Cu(111) on top of SrHfO3(001) | ML-r2SCAN+rVV10 (remark: this method failed a lab check) | work of separation 1.16 J m-2
orthorhombic Zn7SnPt7SO24 [Cmcm], at 300 K | ML-DFT-r2SCAN | lattice thermal conductivity without isotope scattering 8.7 W/m-K
orthorhombic SmNiGe (samarium nickel germanide) [Pnma], (101) surface plane | ML-DFT-r2SCAN | γ_surf 0.99 J m-2
orthorhombic Tl3Au2I15 (thallium gold iodide) [Pnma] | ML-r2SCAN+rVV10 | hole effective mass m_h* 1.86 mₑ